Ba3Fe [Cmcm] was studied in ML-r2SCAN, where its C44 equals 5.1 GPa.
B on Si's site in Y2SiO5 [C2/c] (in the growth that favours it most) was studied in ML-r2SCAN with HSE06 band edges (remark: further charges may be stable), where its defect formation energy at the valence band maximum (q = 0) equals 1.88 eV.
Within ML-r2SCAN+rVV10 with HSE06 band edges, orthorhombic Ca3GeO (121) covered by cubic Ir (100) (remark: this method failed a lab check) is found to have a ΦBp of -0.22 eV.
orthorhombic RbBe4B2AsH12 [Cmcm, no. 63] was studied in ML-r2SCAN, where its hole effective mass along c equals 2.76 m0.
orthorhombic ScIrGaGe [Cmc21, no. 36] was studied in ML-r2SCAN, where its ε″ (interband, 2 eV) equals 18.4.
the ReO3-type ScF3 (110)/cubic ZnS (110) interface was studied in ML-r2SCAN+rVV10, where its interface dipole equals 1.26 eV.
Within ML-r2SCAN, a (0001)-oriented rhombohedral barium hydride nitride surface [R-3m, no. 166] is found to have a directionally averaged tensile surface stress of -0.11 N/m.
Within ML-r2SCAN, Li2Cu4AgGe3 [P-4m2] is found to have an ε″ (interband, 1 eV) of 30.0.
a-Si-Hf-O-N (cation ratio Si:Hf = 51:49, N/(N+O) = 0.4) was studied in ML-r2SCAN with HSE06's shift (remark: a learned potential made the glass; this method failed a lab check), where its n at 633 nm equals 2.054.
tetragonal CaIrPtGa2 [P4/nmm, no. 129] was studied in ML-r2SCAN (remark: probably metallic, and in good metals electrons carry most of the heat), where its minimum lattice thermal conductivity κ_min equals 0.605 W/m·K.
Within ML-HSE06, orthorhombic ordered Cs0.5Rb0.5C [Pnma, no. 62] is found to have an estimated Eg (direct) of 4.86 eV.
Within ML-r2SCAN, tetragonal Sr2SmCu2TaO8 [P4/mmm, no. 123] is found to have a mh (∥ ab) of 0.38 m0.
Within ML-r2SCANh, tetragonal Mg3RaTe4 [P4/mmm, no. 123] is found to have a magnetic moment per atom of 0.000 μB/atom.
Within ML-r2SCAN, rhombohedral Cs16Co9Se8 [R-3, no. 148] is found to have a volume-normalised absorption cross-section of a small spherical particle in water over 700–1350 nm of 3.19 μm²/μm³.
Within ML-r2SCAN, rhombohedral LaHfZrTiSb3 [R-3m, no. 166] is found to have a speed of sound (longitudinal) of 4.34 km s⁻¹.
Within ML-r2SCAN with spin–orbit coupling, triclinic C8Li11N5 [P-1, no. 2] is found to have a CB spin-splitting coefficient α of 0.0000 eV Å.